This document contains no calculations or measurements, only machine-learned estimates of what each named method would give. Some random noise has been added.

For a vacancy of Te next to vanadium on Zn's site in ZnTe (F-43m), estimated hybrid DFT (HSE06) gives the binding energy (positive if they attract) (between neutral defects) as 0.5 eV.
For Bi_O-Fe_Al in rhombohedral lanthanum aluminum oxide, the pairing energy for neutral pair from neutral constituents (positive if bound) at the estimated hybrid DFT (HSE06) level of theory is about 1.4 eV.
For interstitial gold paired with interstitial gold in rock-salt magnesia, we find the estimated hybrid DFT (HSE06) pairing energy (positive means attraction) for neutral pair from neutral constituents to be 2.2 eV.
For the incremental binding energy (separate cluster and interstitial minus the combined complex, all neutral) of the defect in diamond-cubic Ge made by adding an extra sulfur atom between lattice sites to a vacancy whose nearest neighbours include three Mg, estimated hybrid DFT (HSE06) yields 4.8 eV.
Within estimated r2SCAN+rVV10, the relaxed film-substrate work of separation for Bi(0001) in contact with ruthenium diboride-type OsB2(110) across an interface containing silicon at a coverage of 0.57 ML (remark: this method has passed no lab check, and failed one on pairs that react) comes to about 1.07 J/m^2.
Note on Na on In's site next to interstitial Hf in bixbyite In2O3 (Ia-3): binding energy E_b (energy cost of separating the pair) for neutral pair from neutral constituents with estimated hybrid DFT (HSE06) is 5.8 eV.
The estimated r2SCAN+rVV10 number for the interfacial work of separation of an interface holding fluorine at a coverage of 1.78 ML between Sb(0001) and Al2O3(0001) (corundum type) (remark: this method failed a lab check: a work of adhesion's change between two substrates) is 1.1 J/m^2.
In estimated r2SCAN+rVV10, the relaxed separation energy per unit area associated with Mo(110) in contact with rock salt-type KCl(001) across an interface containing chlorine at 4.6 atoms per nm² (remark: this method failed a lab check: a work of adhesion's change between two substrates) is 0.4 J/m^2.
The predicted dopant segregation energy (positive if the dopant prefers the semiconductor interior to every interface site) for a single antimony atom replacing Si at the interface of TaRh3 (relaxed from COD 1537859) on Si(110) (remark: an idealized interface), using estimated DFT (r2SCAN), is -1.3 eV.
Here the relaxed work of separation (impurity left on the energetically preferred surface) for the Ir(111)/HfO2(110) (polar orthorhombic hafnia type) junction incorporating 13.7 atoms of oxygen per square nanometre (remark: not checked against measurements) is given by estimated DFT (r2SCAN) as 0.2 J/m^2.
Method: estimated DFT (r2SCAN); property: bulk-to-interface transfer energy (dopant energy at the best interface site minus that in the semiconductor); structure: interstitial palladium at the plane of contact between Nb2Se and Si(100) (remark: an idealized interface); value: about -0.94 eV.
